{"compound": "monoclinic MgMnP2O7", "space_group": "C2", "method": "ML-HSE", "predicted least direct gap [eV]": 5.87}
{"compound": "K6CuF8", "space_group": "R-3m", "method": "ML-HSE", "predicted least direct gap [eV]": 4.38}
{"compound": "monoclinic Na2TbYTe4", "space_group": "C2/m", "method": "ML-r2SCAN+rVV10", "remark": "4f levels left out", "predicted least direct gap [eV]": 1.81}
{"compound": "hexagonal Ba3CrRh2O9", "space_group": "P63/mmc", "method": "ML-GW (G₀W₀@HSE06)", "predicted least direct gap [eV]": 1.74}
{"compound": "orthorhombic Mg3CrP4", "space_group": "Pca21", "method": "ML-r2SCAN+rVV10", "predicted least direct gap [eV]": 1.00}
{"compound": "triclinic C14H11F2P3S", "space_group": "P-1", "method": "ML-r2SCAN+rVV10", "predicted least direct gap [eV]": 3.30}
{"compound": "orthorhombic ZnGa2SiAs4", "space_group": "Pmn21", "method": "ML-HSE", "predicted least direct gap [eV]": 1.66}
{"compound": "orthorhombic Na4CoInO5", "space_group": "Cmcm", "method": "ML-HSE", "predicted least direct gap [eV]": 3.46}
{"compound": "trigonal AlAsTeO6", "space_group": "P312", "method": "ML-HSE", "predicted least direct gap [eV]": 3.50}
{"compound": "EuMg7Ga8Al8O32", "space_group": "C2", "method": "ML-GW (G₀W₀@HSE06)", "predicted least direct gap [eV]": 2.77}
{"compound": "orthorhombic MnNpSn2O8", "space_group": "Cmmm", "method": "ML-r2SCAN+U", "predicted least direct gap [eV]": 0.90}
{"compound": "rhombohedral HfSn3Se6", "space_group": "R-3", "method": "ML-HSE", "predicted least direct gap [eV]": 1.02}
{"compound": "Rb6RaF8", "space_group": "R3", "method": "ML-r²SCAN", "predicted least direct gap [eV]": 6.02}
{"compound": "monoclinic C10H12Cu2P10O2", "space_group": "P21/c", "method": "ML-HSE", "predicted least direct gap [eV]": 3.10}
{"compound": "monoclinic Li8Nb8ZnIn8Pt7", "space_group": "C2/c", "method": "ML-r²SCAN", "predicted least direct gap [eV]": 0.71}
{"compound": "orthorhombic Be2ZnTe3", "space_group": "Cmc21", "method": "ML-r²SCAN", "predicted least direct gap [eV]": 2.64}
{"compound": "Ag3LiI4", "space_group": "P-43m", "method": "ML-r2SCAN+rVV10", "predicted least direct gap [eV]": 2.33}
{"compound": "cubic K2BeMoO4", "space_group": "F-43m", "method": "ML-r²SCAN", "predicted least direct gap [eV]": 0.98}
{"compound": "ZnBe4Te5", "space_group": "I-4", "method": "ML-r2SCAN+rVV10", "predicted least direct gap [eV]": 2.93}
{"compound": "triclinic AcBa3H9", "space_group": "P1", "method": "ML-r²SCAN", "predicted least direct gap [eV]": 2.61}
{"compound": "monoclinic tetrachlorogermane", "space_group": "P21/c", "method": "ML-HSE", "predicted least direct gap [eV]": 5.56}
{"compound": "triclinic V2GeSe5", "space_group": "P-1", "method": "ML-r2SCAN+rVV10", "predicted least direct gap [eV]": 0.31}
{"compound": "Li2PbO3", "space_group": "Pnma", "method": "ML-HSE", "predicted least direct gap [eV]": 2.65}
{"compound": "rhombohedral BaAc2Si2O8", "space_group": "R-3m", "method": "ML-HSE", "predicted least direct gap [eV]": 6.59}
{"compound": "GeCrF6", "space_group": "P-1", "method": "ML-r2SCAN+U", "predicted least direct gap [eV]": 1.64}
{"compound": "rhombohedral BGaSe3", "space_group": "R3m", "method": "ML-r2SCAN+rVV10", "predicted least direct gap [eV]": 1.52}
{"compound": "Ba4TlFeO8", "space_group": "Cmmm", "method": "ML-HSE", "predicted least direct gap [eV]": 1.58}
{"compound": "cubic germanium disulphide", "space_group": "I-43m", "method": "ML-r²SCAN", "predicted least direct gap [eV]": 2.92}
{"compound": "monoclinic ScVWO7", "space_group": "Cm", "method": "ML-r2SCAN+rVV10", "predicted least direct gap [eV]": 2.82}
{"compound": "CsNaAl2I8", "space_group": "R3", "method": "ML-r2SCAN+rVV10", "predicted least direct gap [eV]": 4.06}
{"compound": "monoclinic CuAuGaO5", "space_group": "Cc", "method": "ML-r2SCAN+U", "predicted least direct gap [eV]": 0.65}
{"compound": "monoclinic SnCaSe2", "space_group": "Cm", "method": "ML-r2SCAN+rVV10", "predicted least direct gap [eV]": 0.55}